Estimates for ideal, clean interfaces

| Formula | Theory | Remark | Interfacial work of separation [J/m2] |
|---|---|---|---|
| Fe(110)/SrO(001) interface | estimated r2SCAN+rVV10 | this method failed a lab check: a work of adhesion's change between two substrates | 1.1 |
| NbSe2(0001) (P63/mmc)/Hf(10-10) (P63/mmc) interface | estimated r2SCAN+rVV10 | - | 2.5 |